Output of a DFT surrogate for possibly hypothetical materials (not first-principles results).

crystal & space group & system & method & remark & result \\
\hline
orthorhombic Ni2IrCa5 & Pbam, no. 55 & - & ML-r2SCAN meta-GGA & - & plasma frequency 2.30 eV \\
KBrF & P4/mmm & - & ML-r2SCAN+rVV10 & - & estimated band gap 2.20 eV \\
β-In0.5Ga1.5O3/β-Ga2O3 on β-AlIn0.25Ga0.75O3(001) & - & - & an ML model of a dielectric-dependent hybrid+SOC & this method failed a lab check & electron barrier from the first layer into the second 0.36 eV \\
(100)-oriented triclinic VAlO3 surface & P-1, no. 2 & from the bulk band edges & ML-r2SCAN+U & - & ionization potential 4.82 eV \\
orthorhombic FeSi2Au2SeS & Pnma, no. 62 & - & ML-r2SCAN meta-GGA & - & bulk modulus 72 GPa \\
TbDyTl2S4 & P-1 & - & ML-r2SCAN+rVV10 & without LO-TO splitting & highest zone-center phonon frequency 289 cm⁻¹ \\
(103)-oriented tetragonal Pt2Sn2FeGa3La3 surface & I4/mmm, no. 139 & - & ML-r2SCAN meta-GGA & - & work function 3.52 eV \\
hexagonal MnYGeC & P6_3/mmc, no. 194 & - & ML-r2SCAN+rVV10 & - & estimated band gap 0.00 eV \\
(11-1)-oriented monoclinic BiLa4H3O10 surface & P2_1/c, no. 14 & - & ML-r2SCAN+rVV10 & - & surface energy 0.73 J/m² \\
Ni2PtRhSe7 & Im-3m & - & ML-r2SCAN+rVV10 & - & formation energy -0.32 eV per atom \\
Si0.46Sr0.39Y0.15O1.535 glass & - & - & ML-r2SCAN+rVV10 & a learned potential made the glass & formation energy -3.31 eV/atom \\
monolayer MoSSe (Se side down) on Pb(111) & - & - & ML-r2SCAN+rVV10 & - & unrelaxed work of separation 0.42 J/m² \\
film of Fm-3m Pt (100) on I-42m NiSi3P4 (102) & - & - & ML-r2SCAN+rVV10 with HSE06 band edges & this method failed a lab check & electron barrier 0.51 eV \\
orthorhombic H28C24N9 & Cmcm, no. 63 & - & ML-r2SCAN meta-GGA & - & static dielectric constant 3.87 \\
HfO2/largely disordered Mo3La interface, with 7 interfacial O atoms per nm² & - & - & ML-r2SCAN meta-GGA & a learned potential made the glass; this method failed a lab check & effective work function 3.51 eV \\
ZnIn2Se2S2 & P1 & Al on Zn's site & ML-r2SCAN+rVV10 with HSE06 band edges & further charges may be stable & transition level above valence band (+1/0) 2.15 eV \\
Sr5Y3In2Sb2As3S5 & I-4 & - & ML-r2SCAN meta-GGA & - & bulk modulus 53 GPa \\
(210)-oriented tetragonal Ni3B2 surface & P4/mbm, no. 127 & - & ML-r2SCAN meta-GGA & - & surface energy 2.09 J/m² \\
monoclinic calcium iodide (CaI2) & P2_1/c, no. 14 & - & ML-r2SCAN+rVV10 and HSE06 & - & static dielectric constant 6.6 \\
BiInO3 & Pna21 & Sn on In's site, in the growth that favours it most & ML-r2SCAN with HSE06 band edges & further charges may be stable & formation energy with Fermi level in mid gap 0.27 eV \\
Nb6Zn3IrPdAu & P-3m1 & (10-11) surface & ML-r2SCAN meta-GGA & - & work function 4.08 eV \\
AuFe4Al8 & I4/mmm & (109) surface & ML-RPBE & - & adsorption energy of OH by RPBE -0.84 eV \\
Ge42Se43Si15 glass & - & - & ML-r2SCAN+D3 & a learned potential made the glass & formation energy -0.10 eV/atom \\
monolayer WS2 on ZrTe2 & - & - & ML-r2SCAN+rVV10 & - & unrelaxed work of separation 0.27 J/m² \\